A fitted model's guesses (not simulated directly).

| Formula | Functional | Remark | Valence band offset E$_{v}$(first layer) − E$_{v}$(second layer) [eV] |
|---|---|---|---|
| GaAsSb (Sb fraction 0.9375)/In$_{0.1875}$Al$_{0.8125}$As$_{0.0625}$P$_{0.9375}$ heterostructure, (001) orientation, at the in-plane lattice constant of GaAs | ML-HSE06 with spin–orbit coupling | this method failed a lab check | 1.88 |
| Zn$_{0.625}$Mg$_{0.375}$S$_{0.125}$Te$_{0.875}$/In$_{0.25}$Al$_{0.75}$As$_{0.5625}$Sb$_{0.4375}$ heterostructure, (001) orientation, at the in-plane lattice constant of ZnS | ML-HSE06 with spin–orbit coupling | this method failed a lab check | -0.46 |
| In0.4375Al0.4375Ga0.125As0.0625Sb0.9375/In0.875Ga0.125As on GaSb(001) | ML-HSE06 with spin–orbit coupling | this method failed a lab check | 0.47 |
| In$_{0.25}$Ga$_{0.75}$As$_{0.1875}$Sb$_{0.8125}$/InAsSb (Sb fraction 0.1875) heterostructure, (001) orientation, at the in-plane lattice constant of AlAs | ML-HSE06 with spin–orbit coupling | this method failed a lab check | 0.44 |
| InGaAs (In fraction 0.875)/In$_{0.375}$Al$_{0.625}$As$_{0.5625}$Sb$_{0.4375}$ heterostructure, (001) orientation, at the in-plane lattice constant of GaAs$_{0.1875}$Sb$_{0.8125}$ | ML-HSE06 with spin–orbit coupling | this method failed a lab check | -0.08 |
| Si$_{0.46875}$Ge$_{0.5}$Sn$_{0.03125}$/SiGe (Ge fraction 0.1875) heterostructure, (110) orientation, at the in-plane lattice constant of Ge | ML-HSE06 with spin–orbit coupling | this method failed a lab check | 0.19 |
| In$_{0.25}$Al$_{0.1875}$Ga$_{0.5625}$As/In$_{0.4375}$Al$_{0.25}$Ga$_{0.3125}$P heterostructure, (001) orientation, at the in-plane lattice constant of AlP$_{0.5}$Sb$_{0.5}$ | ML-HSE06 with spin–orbit coupling | this method failed a lab check | 0.38 |
| InAlP (In fraction 0.6875)/InAlAs (In fraction 0.5625) heterostructure, (110) orientation, at the in-plane lattice constant of InP | ML-HSE06 with spin–orbit coupling | this method failed a lab check | -0.30 |
| In$_{0.625}$Ga$_{0.375}$As$_{0.4375}$P$_{0.5625}$/InP heterostructure, (001) orientation, at the in-plane lattice constant of InP | ML-HSE06 with spin–orbit coupling | this method failed a lab check | 0.27 |
| AlAsSb (Sb fraction 0.6875)/Al$_{0.5625}$Ga$_{0.4375}$As$_{0.4375}$Sb$_{0.5625}$ heterostructure, (110) orientation, at the in-plane lattice constant of InP | ML-HSE06 with spin–orbit coupling | this method failed a lab check | -0.02 |
| In$_{0.5}$Al$_{0.5}$As$_{0.875}$P$_{0.125}$/AlGaAs (Al fraction 0.5) heterostructure, (001) orientation, at the in-plane lattice constant of AlAs$_{0.4375}$Sb$_{0.5625}$ | ML-HSE06 with spin–orbit coupling | this method failed a lab check | -0.22 |
| In0.75Ga0.25As0.5Sb0.5/InAs0.125P0.875 on AlSb(110) | ML-HSE06 with spin–orbit coupling | this method failed a lab check | 0.54 |
| GaAs0.6875P0.3125/GaAs0.625P0.375 on InP(001) | ML-HSE06 with spin–orbit coupling | this method failed a lab check | 0.02 |
| GaP/AlGaAs (Al fraction 0.8125) heterostructure, (001) orientation, at the in-plane lattice constant of Al$_{0.25}$Ga$_{0.75}$P | ML-HSE06 with spin–orbit coupling | this method failed a lab check | -0.22 |
| AlGaSb (Al fraction 0.375)/InAs heterostructure, (001) orientation, at the in-plane lattice constant of GaSb | ML-HSE06 with spin–orbit coupling | this method failed a lab check | 0.43 |
| In$_{0.25}$Ga$_{0.75}$As$_{0.6875}$Sb$_{0.3125}$/In$_{0.75}$Ga$_{0.25}$As$_{0.75}$Sb$_{0.25}$ heterostructure, (001) orientation, at the in-plane lattice constant of GaSb | ML-HSE06 with spin–orbit coupling | this method failed a lab check | 0.17 |
| SiGe (Ge fraction 0.21875)/SiGe (Ge fraction 0.96875) heterostructure, (110) orientation, at the in-plane lattice constant of GaAs | ML-HSE06 with spin–orbit coupling | this method failed a lab check | -0.46 |
| InAlAs (In fraction 0.625)/In$_{0.1875}$Al$_{0.5625}$Ga$_{0.25}$As$_{0.4375}$Sb$_{0.5625}$ heterostructure, (001) orientation, at the in-plane lattice constant of InP | ML-HSE06 with spin–orbit coupling | this method failed a lab check | -0.47 |
| InGaN (In fraction 0.25)/AlGaN (Al fraction 0.1875) heterostructure, (0001) orientation, at the in-plane lattice constant of GaN | ML-HSE06 with spin–orbit coupling | this method failed a lab check | 0.43 |
| In0.25Ga0.75P/Al0.8125Ga0.1875As0.8125P0.1875 on GaAs0.875P0.125(001) | ML-HSE06 with spin–orbit coupling | this method failed a lab check | 0.11 |
| InP/In0.5Al0.5As0.9375Sb0.0625 on In0.5625Ga0.4375Sb(001) | ML-HSE06 with spin–orbit coupling | this method failed a lab check | -0.17 |
| Hg$_{0.375}$Cd$_{0.625}$S$_{0.3125}$Te$_{0.6875}$/ZnMgTe (Zn fraction 0.375) heterostructure, (001) orientation, at the in-plane lattice constant of GaAs | ML-HSE06 with spin–orbit coupling | this method failed a lab check | 0.34 |
| GaAsSb (Sb fraction 0.1875)/AlAs heterostructure, (110) orientation, at the in-plane lattice constant of Ge | ML-HSE06 with spin–orbit coupling | this method failed a lab check | 0.92 |
| In0.8125Al0.1875P/In0.6875Al0.3125As on AlAs(110) | ML-HSE06 with spin–orbit coupling | this method failed a lab check | -0.55 |
| Si0.875Ge0.125/Si0.53125Ge0.46875 on Si0.5Ge0.5(001) | ML-HSE06 with spin–orbit coupling | this method failed a lab check | -0.18 |
| CdMgTe (Cd fraction 0.5)/HgCdTe (Hg fraction 0.1875) heterostructure, (001) orientation, at the in-plane lattice constant of ZnTe | ML-HSE06 with spin–orbit coupling | this method failed a lab check | -0.48 |
| In$_{0.75}$Ga$_{0.25}$As$_{0.3125}$P$_{0.6875}$/In$_{0.6875}$Ga$_{0.3125}$As$_{0.0625}$P$_{0.9375}$ heterostructure, (001) orientation, at the in-plane lattice constant of Al$_{0.375}$Ga$_{0.625}$Sb | ML-HSE06 with spin–orbit coupling | this method failed a lab check | 0.03 |
| In$_{0.5}$Al$_{0.4375}$Ga$_{0.0625}$As/In$_{0.5}$Al$_{0.4375}$Ga$_{0.0625}$As$_{0.875}$Sb$_{0.125}$ heterostructure, (001) orientation, at the in-plane lattice constant of In$_{0.375}$Al$_{0.625}$As | ML-HSE06 with spin–orbit coupling | this method failed a lab check | -0.23 |
| InGaSb (In fraction 0.4375)/CdS heterostructure, (110) orientation, at the in-plane lattice constant of Al$_{0.75}$Ga$_{0.25}$Sb | ML-HSE06 with spin–orbit coupling | this method failed a lab check | 1.91 |
| Hg0.625Cd0.375Te/Zn0.5Cd0.5Te on GaSb(001) | ML-HSE06 with spin–orbit coupling | this method failed a lab check | 0.40 |
| Al$_{0.75}$Ga$_{0.25}$As$_{0.25}$Sb$_{0.75}$/InAs heterostructure, (001) orientation, at the in-plane lattice constant of InP | ML-HSE06 with spin–orbit coupling | this method failed a lab check | 0.22 |
| In$_{0.25}$Al$_{0.375}$Ga$_{0.375}$As/In$_{0.8125}$Al$_{0.1875}$As$_{0.75}$P$_{0.25}$ heterostructure, (001) orientation, at the in-plane lattice constant of InP | ML-HSE06 with spin–orbit coupling | this method failed a lab check | 0.04 |